{"formula": "cubic Mg₆SbAsN₂", "sg": "Fm3̄m", "xc": "ML-r2SCAN meta-GGA", "estimated band gap [eV]": 1.55}
{"formula": "orthorhombic CrGe", "sg": "Cmcm", "xc": "ML-r2SCAN meta-GGA", "estimated band gap [eV]": 0.00}
{"formula": "rhombohedral UAs", "sg": "R3̄m", "xc": "ML-r²SCAN+rVV10", "estimated band gap [eV]": 0.00}
{"formula": "HfNi6Sn", "sg": "P4/mmm", "xc": "ML-r2SCAN meta-GGA", "estimated band gap [eV]": 0.00}